Surrogate-model predictions

compound, theory, remark, work of separation per unit area [J m-2]
P4/mcc TaTe4 (100)/P63/mmc Tl (10-10) junction, ML-r2SCAN+rVV10, -, 0.7
Pa-3 PdSb2 (100)/Cmcm BaPd (010) junction, ML-r2SCAN+rVV10, -, 1.7
Fm-3m Al(110) on Pnnm RuSb2(010), ML-r2SCAN+rVV10, this method failed a lab check: work of separation, 1.7
I4/mmm NbGa3 (112)/P63/mmc AlTi4N3 (0001) junction, ML-r2SCAN+rVV10, -, 4.1
Cmcm VB (010)/Fd-3m MgRh2O4 (110) junction, ML-r2SCAN+rVV10, this method failed a lab check: work of separation, 4.6
P4132 Ta3Al2C (100)/Pm-3m Sr3SnO (100) junction, ML-r2SCAN+rVV10, -, 2.2
F-43m BAs (110)/R-3m CuInO2 (11-20) junction, ML-r2SCAN+rVV10, -, 2.1
Pnma Ba3GeO (010)/Fm-3m RbI (100) junction, ML-r2SCAN+rVV10, -, 0.5
Fm-3m Cs2SnCl6 (111)/P-3m1 BaMg2Bi2 (0001) junction, ML-r2SCAN+rVV10, -, 0.5
P63mc BeO(10-10) on P-3m1 CaMg2As2(10-11), ML-r2SCAN+rVV10, -, 0.7
Cmcm CaTi2O4 (001)/P63/mmc Zr (10-11) junction, ML-r2SCAN+rVV10, -, 2.8
R-3c Ti2O3 (11-20)/C2/m Zn2V2O7 (111) junction, ML-r2SCAN+rVV10, this method failed a lab check: work of separation, 2.3
P63/mmc Be (0001)/Fm-3m BaS (100) junction, ML-r2SCAN+rVV10, this method failed a lab check: work of separation, 0.8
P4/mmm FePt (101)/Pmc21 AlInN2 (110) [wurtzite (10-10)] junction, ML-r2SCAN+rVV10, this method failed a lab check: work of separation, 1.7
P4/mbm Nb3B2 (110)/P42/nmc ZrO2 (100) junction, ML-r2SCAN+rVV10, this method failed a lab check: work of separation, 2.2
Pnma YScO3 (110)/Fd-3m Si (110) junction, ML-r2SCAN+rVV10, -, 1.7
Pbam Y4C5 (110)/P21/m PbTi3O7 (001) junction, ML-r2SCAN+rVV10, this method failed a lab check: work of separation, 2.2
P63/mmc ZrNi3(10-10) on I41/a SrAu2O4(110), ML-r2SCAN+rVV10, this method failed a lab check: work of separation, 4.5
Fm-3m Cu (100)/Cmcm NiB (111) junction, ML-r2SCAN+rVV10, -, 3.5
Fm-3m Au (110)/P6/mmm VB2 (10-11) junction, ML-r2SCAN+rVV10, -, 2.6
Im-3m Ta(100) on Fm-3m CrN(100), ML-r2SCAN+rVV10, this method failed a lab check: work of separation, 2.8
Fm-3m ZrB12 (100)/Fd-3m HfW2 (110) junction, ML-r2SCAN+rVV10, -, 5.8
Im-3m K (110)/I4/mcm Zr2Ni (110) junction, ML-r2SCAN+rVV10, -, 0.9
Pm-3m VTc (111)/Pbcn W2C (101) junction, ML-r2SCAN+rVV10, -, 5.5